| Compound | Space group | Theory | Remark | Result |
|---|---|---|---|---|
| amorphous Se-Sb-Ba (23 at.% Sb and 20 at.% Ba, balance Se) | - | ML-r2SCAN+rVV10 | a learned potential made the glass | modulus of elasticity in tension 23.1 GPa |
| KTi3BPdN6 | #36 | ML-r2SCAN meta-GGA | - | heat of formation -1.16 eV/atom |
| ThCu5Sb(101) | #62 | an ML model of the study of adsorption in HSE06+D4 (starting from r2SCAN's structures) | - | E_ads of NH3 (HSE06+D4) -1.18 eV |
| Ba3P2 | I-42d | ML-HSE06 hybrid DFT | - | predicted VBM–CBM gap 1.34 eV |